Surrogate-model predictions

{"compound": "I-4 Ni3P(101) on P-6m2 WC(10-11)", "method": "ML-predicted r2SCAN+rVV10", "work per unit area to separate the interface into two free surfaces [J/m2]": 4}
{"compound": "C2/m Lu2Si2O7 (110) with a P4/nmm CaHBr (001) overlayer", "method": "ML-predicted r2SCAN+rVV10", "work per unit area to separate the interface into two free surfaces [J/m2]": 0.34}
{"compound": "I-4 Ni3P (100) with an I4_1md TaP (101) overlayer", "method": "ML-predicted r2SCAN+rVV10", "work per unit area to separate the interface into two free surfaces [J/m2]": 3.39}
{"compound": "Cmcm ZrTe5(010) on P63/mmc PtSb(10-10)", "method": "ML-predicted r2SCAN+rVV10", "work per unit area to separate the interface into two free surfaces [J/m2]": 0.26}
{"compound": "I4/mcm V5Si3 (110) with a Fd-3m TiW (100) [bcc (100)] overlayer", "method": "ML-predicted r2SCAN+rVV10", "work per unit area to separate the interface into two free surfaces [J/m2]": 5.22}
{"compound": "Pm-3m LuMg (111) with a R-3m Ti5Al2C3 (0001) overlayer", "method": "ML-predicted r2SCAN+rVV10", "work per unit area to separate the interface into two free surfaces [J/m2]": 2.85}
{"compound": "P-3m1 SrMg2N2 (0001) with a Pm-3m MgPd (110) overlayer", "method": "ML-predicted r2SCAN+rVV10", "remark": "this method failed a lab check: work of separation", "work per unit area to separate the interface into two free surfaces [J/m2]": 1.33}
{"compound": "Fddd Sc2S3 (001) with a F-43m ZnS (110) overlayer", "method": "ML-predicted r2SCAN+rVV10", "work per unit area to separate the interface into two free surfaces [J/m2]": 1.19}
{"compound": "Fm-3m LaSe (100) with a P6_3/mmc Cd (10-10) overlayer", "method": "ML-predicted r2SCAN+rVV10", "work per unit area to separate the interface into two free surfaces [J/m2]": 1.05}
{"compound": "Fm-3m Pt (100) with a Fd-3m LaRh2 (100) overlayer", "method": "ML-predicted r2SCAN+rVV10", "work per unit area to separate the interface into two free surfaces [J/m2]": 4.38}
{"compound": "Au (001) deposited on rutile-structured ZnF2 (100)", "method": "ML-predicted r2SCAN+rVV10", "remark": "this method has passed no lab check, and failed one on pairs that react", "reversible work per unit area to separate the interface into two free surfaces [J/m2]": 0.42}
{"compound": "Fd-3m YRh2 (110) with an I4_1md NbAs (001) overlayer", "method": "ML-predicted r2SCAN+rVV10", "work per unit area to separate the interface into two free surfaces [J/m2]": 4.2}
{"compound": "F-43m TmNiSb (110) with a Fd-3m LaRh2 (110) overlayer", "method": "ML-predicted r2SCAN+rVV10", "remark": "this method failed a lab check: work of separation", "work per unit area to separate the interface into two free surfaces [J/m2]": 2.65}
{"compound": "I4/mmm Dy2O2Te (101) with a Cmcm Hf3AlN (001) overlayer", "method": "ML-predicted r2SCAN+rVV10", "remark": "this method failed a lab check: work of separation", "work per unit area to separate the interface into two free surfaces [J/m2]": 1.94}
{"compound": "Fm-3m ThN(100) on Pcca BiGaO3(100)", "method": "ML-predicted r2SCAN+rVV10", "remark": "this method failed a lab check: work of separation", "work per unit area to separate the interface into two free surfaces [J/m2]": 3.09}
{"compound": "P6/mmm VB2 (10-11) with an I4/mmm Pt2Si (101) overlayer", "method": "ML-predicted r2SCAN+rVV10", "work per unit area to separate the interface into two free surfaces [J/m2]": 2.41}
{"compound": "I4_1/amd ThSiO4 (110) with a Pnnm InS (101) overlayer", "method": "ML-predicted r2SCAN+rVV10", "work per unit area to separate the interface into two free surfaces [J/m2]": 1.06}
{"compound": "P6_3/mmc ZrNi3 (0001) with a Fm-3m HgPo (100) overlayer", "method": "ML-predicted r2SCAN+rVV10", "work per unit area to separate the interface into two free surfaces [J/m2]": 2.43}
{"compound": "I4mm Pb2ZrTiO6 (110) [perovskite (100)] with a P4/nmm CuMnAs (001) overlayer", "method": "ML-predicted r2SCAN+rVV10", "remark": "this method failed a lab check: work of separation", "work per unit area to separate the interface into two free surfaces [J/m2]": 1.46}
{"compound": "Pnma ThSe2 (001) with a P6/mmm MgB2 (0001) overlayer", "method": "ML-predicted r2SCAN+rVV10", "remark": "this method failed a lab check: work of separation", "work per unit area to separate the interface into two free surfaces [J/m2]": 1.61}
{"compound": "P-3m1 Ba5Ta4O15 (0001) with a Fm-3m Xe (111) overlayer", "method": "ML-predicted r2SCAN+rVV10", "work per unit area to separate the interface into two free surfaces [J/m2]": 0.19}
{"compound": "P4/mmm K2PtCl4(100) on Cmc21 Cs2Se3(110)", "method": "ML-predicted r2SCAN+rVV10", "work per unit area to separate the interface into two free surfaces [J/m2]": 0.38}
{"compound": "F-43m GaAs (100) with a Cmcm YGe3 (010) overlayer", "method": "ML-predicted r2SCAN+rVV10", "remark": "this method failed a lab check: work of separation", "work per unit area to separate the interface into two free surfaces [J/m2]": 2.27}
{"compound": "P4/mmm TiAlN2 (001) [rock salt (100)] with a Fm-3m Ag (111) overlayer", "method": "ML-predicted r2SCAN+rVV10", "work per unit area to separate the interface into two free surfaces [J/m2]": 1.77}
{"compound": "Pm-3m Sr3BiN (110) with an Ia-3 Y2O3 (110) overlayer", "method": "ML-predicted r2SCAN+rVV10", "work per unit area to separate the interface into two free surfaces [J/m2]": 1.04}
{"compound": "Pm-3m SrTl (111) with a R-3m PdCoO2 (01-15) overlayer", "method": "ML-predicted r2SCAN+rVV10", "work per unit area to separate the interface into two free surfaces [J/m2]": 2.49}
{"compound": "R-3c Ni3C (01-12) with a P6_3/mmc NiSb (0001) overlayer", "method": "ML-predicted r2SCAN+rVV10", "work per unit area to separate the interface into two free surfaces [J/m2]": 4.03}
{"compound": "Au (001) deposited on rock salt-structured SrO (001)", "method": "ML-predicted r2SCAN+rVV10", "remark": "this method failed a lab check: a work of adhesion's change between two substrates", "reversible work per unit area to separate the interface into two free surfaces [J/m2]": 0.92}
{"compound": "P6_3/mmc BaAgP (10-10) with a P4_2/mnm MgF2 (100) overlayer", "method": "ML-predicted r2SCAN+rVV10", "work per unit area to separate the interface into two free surfaces [J/m2]": 0.31}
{"compound": "Fm-3m SrO (100) with a P4_2/n Nb3Si (100) overlayer", "method": "ML-predicted r2SCAN+rVV10", "remark": "this method failed a lab check: work of separation", "work per unit area to separate the interface into two free surfaces [J/m2]": 1.72}
{"compound": "Fm-3m Cs2ZrCl6 (100) with a Pnma Ru2Si (001) overlayer", "method": "ML-predicted r2SCAN+rVV10", "remark": "this method failed a lab check: work of separation", "work per unit area to separate the interface into two free surfaces [J/m2]": 0.43}
{"compound": "I4_1/amd WB (001) with a P6_3/mmc Zr (0001) overlayer", "method": "ML-predicted r2SCAN+rVV10", "work per unit area to separate the interface into two free surfaces [J/m2]": 4.93}